Estimated by a model fitted to DFT

At the estimated r2SCAN+rVV10 level, YRh2(100)/YGe3(010) shows a work of separation of 3.42 J/m2.
According to estimated r2SCAN+rVV10, ZrTe(10-11)/SiO2(001) [I-42d] (remark: this method failed a lab check: work of separation) has a work of separation of 2.45 J/m2.
According to estimated r2SCAN+rVV10, P4/mmm FePt(001) on F-43m BP(110) (remark: this method failed a lab check: work of separation) has a work of separation of 4.3 J/m2.
According to estimated r2SCAN+rVV10, PbI2(0001) [4H polytype]/TeO2(110) has a work of separation of 0.19 J/m2.
At the estimated r2SCAN+rVV10 level, RbI(110)/YFeO3(100) shows a work of separation of 0.79 J/m2.
According to estimated r2SCAN+rVV10, Bi(0001)/Cs2TeBr6(111) (remark: this method failed a lab check: work of separation) has a work of separation of 0.26 J/m2.
According to estimated r2SCAN+rVV10, Na(110)/Mo2B(001) has a work of separation of 1.54 J/m2.
According to estimated r2SCAN+rVV10, Cr2AlC(0001)/1T'-MoTe2(001) has a work of separation of 2.02 J/m2.
According to estimated r2SCAN+rVV10, Sr2Nb2O7(010)/NdSF(001) has a work of separation of 0.7 J/m2.
According to estimated r2SCAN+rVV10, an Ir(001) coating on WSi2(101) (remark: this method has passed no lab check, and failed one on pairs that react) has a work of separation of 5.07 J/m2.
At the estimated r2SCAN+rVV10 level, Sb2Se3(100)/InP(100) shows a work of separation of 0.44 J/m2.
According to estimated r2SCAN+rVV10, Al(001) on W2C(101) (ζ-Fe2N structure) (remark: this method has passed no lab check, and failed one on pairs that react) has a work of separation of 3.69 J/m2.
According to estimated r2SCAN+rVV10, NdTe(100)/Ta(110) has a work of separation of 2.14 J/m2.
According to estimated r2SCAN+rVV10, DyCl3(010)/SrCuAs(10-12) has a work of separation of 0.65 J/m2.
At the estimated r2SCAN+rVV10 level, Fm-3m Rb2Se(110) on P21/c XeF4(10-2) shows a work of separation of 1.57 J/m2.
At the estimated r2SCAN+rVV10 level, P-3m1 SrMg2As2(0001) on Fm-3m BaF2(111) shows a work of separation of 1.21 J/m2.